Estimates, from a fitted model

# ML-estimated highest phonon frequency [wavenumbers]; ML-estimated thermal conductivity κ [W/(m K)]; ML-estimated volume per atom [Å³]
Rb2PdCl4 = 330 1.1 32.1
LiAlSn2Pb2S6 = 450 0.56 23.8
NaAs2Pb2 = 200 3.7 27.1
Ce0.7La0.3O1.85 = 550 5.5 14.35
KTeCCl3O3 = 1400 0.72 21.3
EuSi3B3 = 820 13 14.03
LiSrP = 390 3.5 22.0
C7Hf5Re2 = 660 19 11.63
NbGe2O6 = 880 6.7 10.42
NaRb2InF6 = 500 2.1 16.25
GeBi1.96Sb0.04Te4 = 150 0.75 31.1
CsGa3O8 [Pnma, no. 62] = 990 2.9 14.57
Rb6Re6As12O55 = 1100 2.1 15.22
Y1.85Tm0.15MnFeO6 [P21/c, no. 14] = 670 2.9 11.57
Ag3YB2O6 = 1300 1.6 12.68
GeHgS3 = 430 1.1 23.5